Ti3Pd4 (R-3, No. 148)
functional: ML-DFT (r2SCAN)
interband imaginary permittivity ε″ at 5 eV: 10

Ba2SnPd3As4 (P-4m2, No. 115)
functional: ML-DFT (r2SCAN)
interband imaginary permittivity ε″ at 5 eV: 7.7

Rh2FeSi2 (P4/mbm, No. 127)
functional: ML-DFT (r2SCAN)
interband imaginary permittivity ε″ at 5 eV: 9

La3Mg2Zn2 (C2/m, No. 12)
functional: ML-DFT (r2SCAN)
interband imaginary permittivity ε″ at 5 eV: 5.2

Ba5Ca8Ga4Co3Pd (I4/mmm)
functional: ML-DFT (r2SCAN)
interband imaginary permittivity ε″ at 5 eV: 3.4

Ti2ZrMn2 (P4/mbm, No. 127)
functional: ML-DFT (r2SCAN)
interband imaginary permittivity ε″ at 5 eV: 9

Ca4AuSc3 (P4/mmm)
functional: ML-DFT (r2SCAN)
interband imaginary permittivity ε″ at 5 eV: 3.8

LaCo3Al2 (P6/mmm, No. 191)
functional: ML-DFT (r2SCAN)
interband imaginary permittivity ε″ at 5 eV: 8.2

Sr4Mg3Ir2 (C2/m)
functional: ML-DFT (r2SCAN)
interband imaginary permittivity ε″ at 5 eV: 2.8

Ni5ZnSi2 (Cmmm, No. 65)
functional: ML-DFT (r2SCAN)
interband imaginary permittivity ε″ at 5 eV: 9

LaRu2Pt3 (P6/mmm, No. 191)
functional: ML-DFT (r2SCAN)
interband imaginary permittivity ε″ at 5 eV: 7.3

Zr2Ru5AuSi2 (P4/mbm)
functional: ML-DFT (r2SCAN)
interband imaginary permittivity ε″ at 5 eV: 11

Y2Rh4ZnGa3 (P-4m2, No. 115)
functional: ML-DFT (r2SCAN)
interband imaginary permittivity ε″ at 5 eV: 5.5

VS5 (P2_1/m, No. 11)
functional: ML-r²SCAN+rVV10
interband imaginary permittivity ε″ at 5 eV: 6.7

CsLaRu2Ge2 (P4mm, No. 99)
functional: ML-DFT (r2SCAN)
interband imaginary permittivity ε″ at 5 eV: 6.5

Mo14WPt (Cmmm, No. 65)
functional: ML-DFT (r2SCAN)
interband imaginary permittivity ε″ at 5 eV: 17